These calculated values have been blurred a little, so none is exact

## monoclinic HfO2, substitutional magnesium on the hafnium sublattice next to an extra, interstitial hydrogen atom
approximate HSE06 results
energy lowering upon pairing, Mg_Hf(-2) + H_i(-1) → Mg_Hf–H_i(-3): -0.08 eV